Estimated by a model fitted to DFT

Formula & Space group & Case & Functional & Remark & Result \\
\hline
wurtzite GaN & No. 186 & complex formed by Ga-site Hf and a N-site vacancy & ML-estimated HSE06 & shallow levels aren't counted & (+/0) CTL above the VBM 2.41 eV \\
monoclinic HfO$_{2}$ & - & complex formed by Hf-site Be and an interstitial Ni atom & ML-predicted HSE06 & shallow levels aren't counted & (+/0) CTL above the VBM 1.62 eV \\
3C-SiC & F-43m & Cl on C's site next to Ga on Si's site & estimated HSE06 & shallow levels aren't counted & (2+/+) CTL above the VBM 1.85 eV \\
α-Al$_{2}$O$_{3}$ & - & complex formed by Al-site Mg and Al-site Sn & ML-predicted HSE06 & shallow levels aren't counted & (+/0) CTL above the VBM 0.27 eV \\